Estimates, from a fitted model

Columns: ML-estimated formation enthalpy [eV/atom]; ML-estimated melting temperature [K]; ML-estimated Debye temperature [K]; ML-estimated nanoindentation hardness [gigapascals]
orthorhombic KSrI3 (Pnma) -1.85 798 127 0.377
Ge3Na2Se9Sr2 -1.04 986 195 2.01
Sr4Nb2O9 -3.19 2170 410 5.8
cubic K2NaInBr6 (Fm-3m) -1.62 818 155 0.57
SbSCl -0.62 638 186 0.72
K2NaAuCl6 (Fm-3m) -1.46 668 173 0.93
V3Se8 -0.62 1059 218 2.08
Al23Y4Co6 -0.49 1488 525 7.0